Estimated by a model fitted to DFT

When the Cu-As pair (Cu_i–As_Hf) in baddeleyite-type HfO2 is calculated with ML-predicted HSE06, the association energy for As_Hf′ + Cu_i^• -> (As_Hf–Cu_i)^× (positive means attraction) is 1.05 eV.